A fitted model's guesses:

1. manganese monosilicide (Pnma, no. 62), Mn–Si antisite pair, charge: 0: ML-r²SCAN site-exchange energy for two neighboring atoms 3.05 eV
2. Mn2Si (P-3m1, no. 164), Mn–Si antisite pair, charge: 0: ML-r²SCAN site-exchange energy for two neighboring atoms 1.52 eV
3. Cu2In11 (I-43m, no. 217), Cu–In antisite pair, charge: 0: ML-r²SCAN site-exchange energy for two neighboring atoms 0.60 eV
4. LiCuAl (P3m1, no. 156), Cu–Li antisite pair, charge: 0: ML-r²SCAN site-exchange energy for two neighboring atoms 0.60 eV